Estimated by a model fitted to DFT

ML-estimated r²SCAN+rVV10 gives P6<sub>3</sub>/mmc V<sub>2</sub>AlC(0001) on Pm-3n Nb<sub>3</sub>Ge(111) a work of separation of 4.28 J/m².
ML-estimated r²SCAN+rVV10 gives Cmcm DyCl<sub>3</sub>(010) on P6<sub>3</sub>/mmc SrCuAs(10-12) a work of separation of 0.65 J/m².
ML-estimated r²SCAN+rVV10 gives Pm-3m TiRe(110) on F-43m TiPtGe(110) (remark: this method failed a lab check: work of separation) a work of separation of 5.15 J/m².
ML-estimated r²SCAN+rVV10 gives Ca(001) deposited on ZrSiO<sub>4</sub>(100) (remark: this method failed a lab check: a work of adhesion's change between two substrates) a work of separation of 1.36 J/m².
ML-estimated r²SCAN+rVV10 gives I4/mcm Hf<sub>2</sub>Si(211) on I-43d Cu<sub>15</sub>Si<sub>4</sub>(110) a work of separation of 3.61 J/m².
ML-estimated r²SCAN+rVV10 predicts that Imm2 Cu<sub>2</sub>SnTe<sub>3</sub>(121) on Fm-3m SrO(100) (remark: this method failed a lab check: work of separation) has a work of separation of 0.46 J/m².
ML-estimated r²SCAN+rVV10 predicts that P-3m1 CaZn2As2(0001) on P-31m SrSb2O6(10-11) has a work of separation of 0.94 J/m².
ML-estimated r²SCAN+rVV10 predicts that Cmmm Nb<sub>5</sub>B<sub>6</sub>(010) on Cmcm BaPdS<sub>2</sub>(110) (remark: this method failed a lab check: work of separation) has a work of separation of 2.44 J/m².
ML-estimated r²SCAN+rVV10 gives Pm-3n V<sub>3</sub>Si(111) on Fm-3m NbN(100) a work of separation of 3.49 J/m².
ML-estimated r²SCAN+rVV10 predicts that Cmmm Nb<sub>5</sub>B<sub>6</sub>(010) on P4/mbm Hf<sub>3</sub>Si<sub>2</sub>(100) has a work of separation of 4.34 J/m².
ML-estimated r²SCAN+rVV10 gives C2/m Ni<sub>3</sub>Sn<sub>4</sub>(001) on Pm-3m BaZrO<sub>3</sub>(100) (remark: this method failed a lab check: work of separation) a work of separation of 0.94 J/m².
ML-estimated r²SCAN+rVV10 predicts that I4/mcm Ta2Ni(110) on Pm-3m YMg(110) has a work of separation of 3.21 J/m².